At the ML-r2SCAN with HSE06 band edges level, interstitial H in RuZrO4 (space group P21) (in the growth that favours it most) (remark: further charges may be stable) shows a formation energy with Fermi level in mid gap of 0.35 eV.

At the ML-r2SCAN meta-GGA level, Ni3ZnSi2 (space group No. 164) shows a formation energy of -0.37 eV per atom.

According to ML-r2SCAN+rVV10 with HSE06 band edges, S-site P in strontium sulfide (space group No. 225) (remark: further charges may be stable) has a transition level above valence band (0/-1) of 1.61 eV.

At the ML-r2SCAN+rVV10 level, FeAu2Al2(103) surface (space group No. 139) shows a work function of 4.63 eV.

According to ML-r2SCAN meta-GGA, BaCu2O2 (space group No. 141) has a static dielectric constant of 14.7.

At the ML-HSE06 + SOC level, InP/In0.75Ga0.25As0.0625P0.9375 on GaAs(001) (remark: this method failed a lab check) shows a hole barrier from the first layer into the second of 0.03 eV.

At the ML-r2SCAN+rVV10 level, monolayer GeS on Fe(110) shows a unrelaxed work of separation of 3.27 J/m².

At the ML-r2SCAN meta-GGA level, Zr2TeRh2 (space group No. 127) shows an estimated band gap of 0.00 eV.

At the ML-r2SCAN+rVV10 with HSE06 band edges level, a Ge2ON2(110) (Cmc21)/V2O5(001) (P21/m) stack shows a valence offset (film less substrate) of 1.44 eV.

At the ML-DFT (PBEsol) level, Mg2O(11-22) surface (space group No. 149) shows a surface energy of 0.79 J/m².

According to ML-r2SCAN+rVV10, W-Sb-As metallic glass (18 at.% Sb and 11 at.% As, balance W) (remark: a learned potential made the glass) has a density of 14.56 g/cm³.

At the ML-r2SCAN meta-GGA level, the (11-2) surface of Cu4InSn (space group C2/m) shows a surface energy of 0.86 J/m².

At the ML-r2SCAN with HSE06 band edges level, P-site O in BeSiAsP (space group No. 9) (remark: further charges may be stable) shows a transition level above valence band (0/-1) of 1.28 eV.

According to ML-HSE06 on a learned potential's paths, V_Y migration in Y3Ga5O12 garnet (ion charge: 3, path: the easiest) has a migration barrier of 2.80 eV.

At the ML-r2SCAN+rVV10 level, the TaS2(0001) (P63/mmc)/ScPt3(110) (Pm-3m) interface, lattice match 4 (remark: this method failed a lab check) shows a work of separation of 2.10 J/m².

According to ML-HSE06 hybrid DFT, HfTiMoO7 (space group No. 11) has an estimated band gap of 3.71 eV.

According to ML-r2SCAN with HSE06 band edges, a Rb antisite on the Cl site in rubidium perchlorate (space group No. 216) (under the most favorable growth conditions for the defect) (remark: further charges may be stable) has a formation energy with Fermi level in mid gap of 4.08 eV.

According to ML-r2SCAN meta-GGA, amorphous P20Sn52Se28 (remark: a learned potential made the glass) has a static dielectric constant of 31.1.

According to ML-r2SCAN meta-GGA, Ni with Zr in solid solution (700 K) has a free energy of segregation to grain boundaries of -1.13 eV.

According to ML-r2SCAN+rVV10, La2GaAg3Ge2Te4Se6 (space group No. 14) has a hole mass of 0.74 m_e.

At the ML-r2SCAN+rVV10 with HSE06 band edges level, a TiC(100) (Fm-3m) contact to In2O3(110) (Ia-3) (remark: this method failed a lab check) shows an electron barrier of -0.18 eV.

According to ML-r2SCAN+rVV10 with HSE06 band edges, single-layer phosphorene supported on NbN(100) (remark: this method failed a lab check) has an electron barrier of 0.16 eV.

According to ML-r2SCAN meta-GGA, Ba2Sr3Ca10Y5S20 (space group P2/m) has a shear modulus of 42.2 GPa.

At the ML-r2SCAN+rVV10 level, the K(110) (Im-3m)/Rb2Te(111) (Fm-3m) interface (remark: this method failed a lab check) shows a work of separation of 0.15 J/m².

According to ML-r2SCAN+rVV10, the Cd(10-10) (P63/mmc)/In2Ge2O7(010) (C2/m) interface (remark: this method failed a lab check) has a work of separation of 1.30 J/m².

At the ML-r2SCAN meta-GGA level, SrTi6O13 (space group No. 2) shows a mean linear thermal expansion at 300 K of 8.5 ppm/K.

According to ML-r2SCAN meta-GGA, ZnIrPd5Pt (space group No. 141) has a formation energy of -0.12 eV per atom.

According to ML-HSE06 hybrid DFT, Ga2MnSe4 (space group No. 66) has an electronic permittivity of 6.58.

At the ML-HSE06 + SOC level, the In0.25Ga0.75As0.3125Sb0.6875/Ga0.5Al0.5Sb heterojunction (substrate: AlAs0.25Sb0.75(001)) (remark: this method failed a lab check) shows an electron barrier from the first layer into the second of 0.71 eV.

At the ML-r2SCAN meta-GGA level, CsVPS5 (space group P-1) (remark: without LO-TO splitting) shows a highest zone-center phonon of 608 cm⁻¹.

According to ML-r2SCAN+rVV10, Pt(001) on a TaN-terminated TaN(11−21) (ε-TaN structure) substrate (remark: this method failed a lab check) has a work of separation of 4.12 J/m².

According to ML-r2SCAN meta-GGA, Ni4Zn5As4(110) surface (space group No. 215) has a surface energy of 0.92 J/m².